Values estimated by a neural network for materials that may not exist (not calculations)

When Rb2TlYO4 (space group No. 10) is calculated with ML-DFT-r2SCAN, the electron effective mass is 0.4 m₀.